Surrogate-model predictions

Q: What does estimated r2SCAN+rVV10 give for a film of cubic NdSb(100) on tetragonal IrO2(110)?
A: The interface separation energy is 2.7 J/m^2.

Q: What does estimated r2SCAN+rVV10 give for a film of hexagonal C(0001) on hexagonal Hf(10-10)?
A: The interface separation energy is 1.2 J/m^2.

Q: What does estimated r2SCAN+rVV10 give for Pm-3m SrMg(110) on Fm-3m Li2Te(110) (remark: this method failed a lab check: work of separation)?
A: The interface separation energy is 0.61 J/m^2.

Task: estimate the estimated r2SCAN+rVV10 result for a film of orthorhombic Cr3C2(100) on tetragonal Cu2CdGeSe4(001) (remark: this method failed a lab check: work of separation).
Answer: interface separation energy 2.41 J/m^2

Q: What does estimated r2SCAN+rVV10 give for a film of monoclinic Pd5B2(201) on hexagonal NiAs(10-10)?
A: The interface separation energy is 2.24 J/m^2.

Q: What does estimated r2SCAN+rVV10 give for a film of monoclinic MoO2(010) on cubic YbIn(110)?
A: The interface separation energy is 2.01 J/m^2.

Q: What does estimated r2SCAN+rVV10 give for RuAl(110) bonded to HfGeO4(001) (remark: this method failed a lab check: a work of adhesion's change between two substrates)?
A: The work of interfacial separation per unit area is 1.55 J/m^2.

Q: What does estimated r2SCAN+rVV10 give for Pa-3 SrN2O6(110) on Pm-3m SrTiO3(110)?
A: The interface separation energy is 0.73 J/m^2.